Surrogate-model predictions

[ML-predicted HSE06] wurtzite AlN, complex of the As_N substitutional defect and the H interstitial at nearest-neighbour separation (remark: shallow levels aren't counted): transition level above valence band (+1/-1) = 3.37 eV
[estimated HSE06] In0.5Ga0.5As, with In and Ga in alternate (001) planes (the real alloy is mostly random), 1NN complex of In occupying one As site with Na at a site normally held by Ga: binding energy (positive if they attract) (In_As(+1) + Na_Ga(-2) → In_As–Na_Ga(-1)) = 1.02 eV
[ML-estimated r2SCAN] MgO in Fm-3m, P(O) diffusing via V(O) in the -1 charge state, rock-salt: migration barrier = 4.93 eV
[ML-estimated DFT (r2SCAN)] SiC in F-43m, cubic, diffusion of Si-site vanadium via Si vacancies, 3C, q=+1: migration barrier = 5.64 eV
[ML-estimated HSE06] silicon, complex of an interstitial Cr atom and one Cr atom in an interstitial position at nearest-neighbour separation: complex binding energy, Cr_i(0) + Cr_i(0) → Cr_i–Cr_i(0) = 0.98 eV
[ML-estimated HSE06] tetragonal SrTiO3 in I4/mcm, substitutional Y on the Ti site and the Ca-on-Sr substitution side by side (remark: shallow levels aren't counted): 0/-1 thermodynamic level (from VBM) = 0.47 eV
[ML-predicted HSE06] 2H-WS2 in P63/mmc, O atom at an interstitial site beside a La atom occupying a W site (remark: shallow levels aren't counted): transition level above valence band (-1/-2) = 1.1 eV
[estimated HSE06] zinc-blende GaAs in F-43m, nearest-neighbor pair of In on the Ga site and C replacing a Ga atom: reaction energy gain for C_Ga(-1) + In_Ga(0) → C_Ga–In_Ga(-1) = 0.2 eV
[ML-estimated HSE06] crystalline InGaZnO4, with Ga and Zn ordered in rows, Sc_In-W_In complex (remark: shallow levels aren't counted): +3/+2 charge-state transition energy above the VBM = 2.08 eV
[estimated HSE06] Hf0.5Zr0.5O2 in hafnia's polar orthorhombic form, with Hf and Zr in alternate (001) planes, complex of P at a site normally held by Zr and Si substituting for Hf at nearest-neighbour separation (remark: shallow levels aren't counted): energy of the -1/-3 transition below the conduction band bottom = 0.55 eV
[ML-predicted r2SCAN] Al2O3 in R-3c, W(Al) diffusing via V(Al) [-2], corundum: diffusion barrier = 2.89 eV
[ML-estimated r2SCAN] quartz-type GeO2, -1 state of H in interstitial configuration: migration barrier = 0.67 eV
[ML-estimated r2SCAN] YF3 in Pnma, mobile interstitial Ta, q = +2, orthorhombic: energy barrier for diffusion (excluding formation) = 1.71 eV
[surrogate HSE06] litharge-type SnO, nearest-neighbor pair of P on the Sn site and Ga substituting for Sn: pair binding energy at total charge +1 = 0.24 eV
[ML-estimated r2SCAN] hexagonal La2O3, As(i)(+5): migration enthalpy = 2.02 eV
[surrogate HSE06] quartz (SiO2) in P3221, As_O-Ge_Si pair: reaction energy gain for As_O(+1) + Ge_Si(0) → As_O–Ge_Si(+1) = 0.82 eV
[ML-predicted HSE06] monoclinic ZrO2, manganese in place of one zirconium atom next to a sodium atom occupying a zirconium site (remark: shallow levels aren't counted): transition level above valence band (-4/-5) = 3.63 eV
[ML-estimated r2SCAN] zircon, ZrSiO4, interstitially diffusing Br in the +1 charge state: migration enthalpy = 0.32 eV
[ML-HSE06] bixbyite In2O3, Ni on In's site next to Si on O's site: E_B (neutral) = 2.86 eV
[ML-r2SCAN] β-Si3N4, B in interstitial configuration [+3]: migration barrier = 0.64 eV
[ML-HSE06] cubic Y2O3, Zn substituting for Y next to an extra, interstitial Cu atom: binding energy of the complex formed via Zn_Y(0) + Cu_i(+2) → Zn_Y–Cu_i(+2) = 1.31 eV
[ML-HSE06] bulk 2H-MoS2, nearest-neighbor pair of a Li interstitial and B in place of one Mo atom (remark: shallow levels aren't counted): -1/-2 level relative to the VBM = 0.68 eV
[surrogate r2SCAN] GaN, Ti interstitial with charge +1, wurtzite: energy barrier for diffusion (excluding formation) = 1.57 eV
[estimated HSE06] bulk hexagonal BN, P_B-Zr_B complex: pair binding energy at total charge 0 = 1.3 eV
[estimated HSE06] monoclinic HfO2, complex of the W-on-Hf substitution and interstitial Cr at nearest-neighbour separation (remark: shallow levels aren't counted): transition level above valence band (0/-1) = 4.56 eV
[ML-estimated HSE06] C in Fd-3m, nearest-neighbor pair of sulfur on the carbon site and substitutional gallium on the carbon sublattice: complex binding energy with E_F at the conduction band's bottom = 0.45 eV
[ML-estimated HSE06] zinc-blende BAs, Hf on the B site paired with a B vacancy carrying total charge -4: kinetic barrier to long-range diffusion = 3.8 eV
[estimated r2SCAN] fcc Ag, vacancy-assisted Sn on Ag sites (with V_Ag): migration energy = 0.77 eV
[ML-predicted HSE06] InP, Ni_int, q = +1, zinc-blende: activation energy for migration = 0.55 eV
[ML-HSE06] HfSiO4 in I41/amd, Be occupying one Si site with the Ga-on-Si substitution as its nearest neighbour: reaction energy gain for Be_Si(+1) + Ga_Si(0) → Be_Si–Ga_Si(+1) = 0.82 eV
[ML-r2SCAN] ZrN in Fm-3m, ruthenium hopping via vacancies, rock-salt, on N's site, paired with a vacancy of N: rate-limiting migration barrier = 4 eV
[ML-estimated HSE06] C-type Sc2O3, single Cr interstitial next to a single Ga atom replacing O: binding energy (positive if they attract) (Ga_O(+1) + Cr_i(+1) → Ga_O–Cr_i(+2)) = 1.18 eV